Approximate values: calculated results with some random noise added.

Approximate r2SCAN+rVV10 puts the unrelaxed work of separation for the single-layer h-BN/RhTe2 interface at 0.93 J/m².
Approximate DFT (r2SCAN) unrelaxed work of separation for crystalline Al3Mo on amorphous HfSiO4 (remark: a learned potential made the glass): 0.98 J/m².
Next is Al3Re on top of amorphous HfSiO4 (remark: a learned potential made the glass), where approximate DFT (r2SCAN) puts the unrelaxed work of separation at 1.46 J/m².
System: the single-layer arsenene/Cu(111) interface; functional: approximate r2SCAN+rVV10; unrelaxed work of separation: 1.45 J/m².
The short answer is that the approximate DFT (r2SCAN) unrelaxed work of separation for Ti3Hf on top of amorphous ZrO2 (remark: a learned potential made the glass) is 4.08 J/m².
Property: unrelaxed work of separation; system: the single-layer MoSe2/Re(0001) interface; approximate r2SCAN+rVV10 value: 1.36 J/m².
The approximate DFT (r2SCAN) functional places the unrelaxed work of separation for crystalline Zr3HfC4 on top of amorphous HfO2 (remark: a learned potential made the glass) at 2.37 J/m².
Next is IrTa on top of amorphous SiO2 (remark: a learned potential made the glass), where approximate DFT (r2SCAN) puts the unrelaxed work of separation at 1.3 J/m².
In approximate DFT (r2SCAN), the unrelaxed work of separation associated with Ni3Ti on top of amorphous HfO2 (remark: a learned potential made the glass) is about 2.86 J/m².
Evaluating the unrelaxed work of separation for crystalline WAlN2 on top of amorphous HfO2, with 4.5 interfacial O atoms per nm² (remark: a learned potential made the glass) with approximate DFT (r2SCAN) gives 4.9 J/m².
Note on crystalline PtRu on top of amorphous HfO2, with 2 interfacial O atoms per nm² (remark: a learned potential made the glass): unrelaxed work of separation with approximate DFT (r2SCAN) is about 1.43 J/m².
